Output of a DFT surrogate for possibly hypothetical materials:

Pd_Si in rankinite (Ca₃Si₂O₇) was studied in an ML model of the study of a defect (r2SCAN, against HSE06's band edges) (remark: further charges may be stable), where its defect's formation energy in mid-gap, under the growth that favours it equals 2.6 eV. Within ML-r2SCAN with HSE06 band edges, Mg_Y in Y₂O₃ (Pnma) (in the growth that favours it most) (remark: further charges may be stable) is found to have a formation energy with Fermi level in mid gap of 0.9 eV. Within an ML model of the study of a defect (r2SCAN, against HSE06's band edges), Sbᵢ in CdZnGe₂P₄ (I-4) (remark: further charges may be stable) is found to have a defect's formation energy in mid-gap, under the growth that favours it of 4.0 eV. Znᵢ in SrNb₈O₁₄ (Pbam) was studied in an ML model of the study of a defect (r2SCAN, against HSE06's band edges) (remark: further charges may be stable), where its defect's formation energy in mid-gap, under the growth that favours it equals 1.3 eV.